BaHf4N6 (C2/m, monoclinic); ML-hybrid DFT (HSE06); estimated energy gap: 2.16 eV
Pd2B/Si (110) stack; ML-r2SCAN with HSE06 band edges (remark: this method failed a lab check); electron barrier height: 0.58 eV